triclinic Ag<sub>3</sub>Pd<sub>3</sub>P<sub>2</sub>S<sub>8</sub> (P1) by ML-r2SCAN => dE_g/dP -13 meV/GPa
monoclinic K<sub>3</sub>Mo<sub>2</sub>O<sub>8</sub> (C2/m) by ML-r2SCAN+U => dE_g/dP -8 meV/GPa
KIO2 (C2) by ML-r2SCAN => dE_g/dP -69 meV/GPa
tetragonal CsAlP<sub>2</sub> (I-42d) by ML-r2SCAN => dE_g/dP 12 meV/GPa